Neural-network predictions.

Calculations on HfMnAl₄Zn₂ (space group #123) with ML-DFT-r2SCAN yield a largest on-site spin moment (sphere-integrated) of 2.74 μ_B.

Calculations on ZnBiCoO₄ (space group #2) with ML-r²SCAN+U yield a largest on-site spin moment (sphere-integrated) of 2.66 μ_B.

Calculations on LaCoH4 (space group P-1) with ML-DFT-r2SCAN yield a largest on-site spin moment (sphere-integrated) of 1.22 μ_B.

With ML-DFT-r2SCAN, we obtain for GeSc6Mn2 (space group C2/m) a largest on-site spin moment (sphere-integrated) of 3.54 μ_B.

With ML-DFT-r2SCAN, we obtain for Mo₃IrPtB₃ (space group #160) a largest on-site spin moment (sphere-integrated) of 0.32 μ_B.

Calculations on C4H6CoO6 (space group P21/c) with ML-r²SCAN+U+rVV10 yield a largest on-site spin moment (sphere-integrated) of 2.64 μ_B.

Calculations on CsBaCoF6 (space group F-43m) with ML-r²SCAN+U yield a largest on-site spin moment (sphere-integrated) of 3.00 μ_B.

Calculations on SrCoPdGe2 (space group I-4m2) with ML-DFT-r2SCAN yield a largest on-site spin moment (sphere-integrated) of 1.64 μ_B.

Calculations on Cr₅Cu₉Ag₆Pt₂₀ (space group #139) with ML-DFT-r2SCAN yield a largest on-site spin moment (sphere-integrated) of 3.05 μ_B.

With ML-r²SCAN+U, we obtain for Cs2Cu2Si4S11 (space group P-1) a largest on-site spin moment (sphere-integrated) of 0.60 μ_B.

Calculations on SrV₂O₄ (space group #160) with ML-r²SCAN+U yield a largest on-site spin moment (sphere-integrated) of 1.51 μ_B.

Calculations on Y₂Mn₂In₈AgBi₂ (space group #63) with ML-DFT-r2SCAN yield a largest on-site spin moment (sphere-integrated) of 3.73 μ_B.

Calculations on Al₄Co₃Ge₃O₁₂ (space group #45) with ML-r²SCAN+U yield a largest on-site spin moment (sphere-integrated) of 2.43 μ_B.

Calculations on Nb2Co8Al (space group C2/m) with ML-DFT-r2SCAN yield a largest on-site spin moment (sphere-integrated) of 1.76 μ_B.

Calculations on Ba₂MnNb₂O₈ (space group #15) with ML-r²SCAN+U yield a largest on-site spin moment (sphere-integrated) of 4.19 μ_B.

With ML-DFT-r2SCAN, we obtain for SiFe₃Ga₂ (space group #164) a largest on-site spin moment (sphere-integrated) of 2.33 μ_B.

With ML-r²SCAN+U, we obtain for PuO(OLi) (space group P21/m) a largest on-site spin moment (sphere-integrated) of 4.43 μ_B.

Calculations on β-Ni₂P₂O₇ with ML-r²SCAN+U yield a largest on-site spin moment (sphere-integrated) of 1.78 μ_B.

With ML-DFT-r2SCAN, we obtain for Ni₂Pt₉Au (space group #123) a largest on-site spin moment (sphere-integrated) of 1.17 μ_B.

With ML-DFT-r2SCAN, we obtain for Mg₂Sc₁₀Cr₁₈Ag₁₁Sb₃ (space group #119) a largest on-site spin moment (sphere-integrated) of 3.41 μ_B.

With ML-DFT-r2SCAN, we obtain for BiRh₂Ir₂ (space group #71) a largest on-site spin moment (sphere-integrated) of 0.36 μ_B.

With ML-r²SCAN+U, we obtain for NiCoGeO4 (space group P4122) a largest on-site spin moment (sphere-integrated) of 2.48 μ_B.

Calculations on CuCrTe₄ (space group #12) with ML-r²SCAN+rVV10 yield a largest on-site spin moment (sphere-integrated) of 3.08 μ_B.

Calculations on VGaAl₃ (space group #160) with ML-DFT-r2SCAN yield a largest on-site spin moment (sphere-integrated) of 1.03 μ_B.

With ML-DFT-r2SCAN, we obtain for Ba₃Cr₄Ga₈Cu₁₂ (space group #119) a largest on-site spin moment (sphere-integrated) of 3.35 μ_B.

Calculations on LaMgCo (space group Cmcm) with ML-DFT-r2SCAN yield a largest on-site spin moment (sphere-integrated) of 1.62 μ_B.

With ML-DFT-r2SCAN, we obtain for La₁₂Be₆Ni₄GeBi (space group #139) a largest on-site spin moment (sphere-integrated) of 0.18 μ_B.

Calculations on Cr₂CoPd (space group #139) with ML-DFT-r2SCAN yield a largest on-site spin moment (sphere-integrated) of 2.92 μ_B.

Calculations on Ni₂Pt₂Zn₃ (space group #12) with ML-DFT-r2SCAN yield a largest on-site spin moment (sphere-integrated) of 0.46 μ_B.

Calculations on InCr(SO4)2 (space group C2/m) with ML-r²SCAN+U yield a largest on-site spin moment (sphere-integrated) of 2.59 μ_B.

Calculations on HgIrSb (space group #129) with ML-DFT-r2SCAN yield a largest on-site spin moment (sphere-integrated) of 0.34 μ_B.

Calculations on CoRh₂P₂ (space group #139) with ML-DFT-r2SCAN yield a largest on-site spin moment (sphere-integrated) of 0.55 μ_B.